Q: What does ML-r2SCAN + SOC give for KInSb$_{4}$ (I-42d, no. 122)?
A: The conduction-band spin-splitting constant α is 0.3825 eV Å.

Task: estimate the ML-r2SCAN + SOC result for SrCaSi$_{2}$P$_{4}$ (P1, no. 1).
Answer: conduction-band spin-splitting constant α 0.0542 eV Å

Task: estimate the ML-r2SCAN + SOC result for FrRb4Cd2AsBr12 (C2/c).
Answer: conduction-band spin-splitting constant α 0.0000 eV Å

Task: estimate the ML-r2SCAN + SOC result for Cl4I2PdRb2 (C2/m).
Answer: conduction-band spin-splitting constant α 0.0000 eV Å

Task: estimate the ML-r2SCAN + SOC result for Rb$_{3}$LiSi$_{4}$ (Cmcm, no. 63).
Answer: conduction-band spin-splitting constant α 0.0000 eV Å

Q: What does ML-r2SCAN + SOC give for Ba$_{5}$P$_{3}$H (P6$_{3}$/mcm, no. 193)?
A: The conduction-band spin-splitting constant α is 0.0000 eV Å.

Task: estimate the ML-r2SCAN + SOC result for RaAs$_{2}$ (C2/c, no. 15).
Answer: conduction-band spin-splitting constant α 0.0000 eV Å

Q: What does ML-r2SCAN + SOC give for KRb2GaI4 (Aea2)?
A: The conduction-band spin-splitting constant α is 0.1462 eV Å.

Q: What does ML-r2SCAN + SOC give for NbPtGa (F-43m, no. 216)?
A: The conduction-band spin-splitting constant α is 0.1190 eV Å.

Task: estimate the ML-r2SCAN + SOC result for Ca$_{2}$Co(PO$_{3}$)F$_{5}$ (P2$_{1}$/c, no. 14).
Answer: conduction-band spin-splitting constant α 0.0000 eV Å

Q: What does ML-r2SCAN + SOC give for H$_{35}$C$_{25}$N$_{7}$O$_{8}$F$_{2}$ (P-1, no. 2)?
A: The conduction-band spin-splitting constant α is 0.0000 eV Å.

Task: estimate the ML-r2SCAN + SOC result for Ga$_{4}$Te$_{3}$ (Pnnm, no. 58).
Answer: conduction-band spin-splitting constant α 0.0000 eV Å